Estimates for ideal, clean interfaces

Q: What does surrogate r2SCAN+rVV10 give for a tetragonal Ba$_2$CaWO$_6$(110)/tetragonal CaHI(001) junction?
A: The work of separation is 0.33 J/m².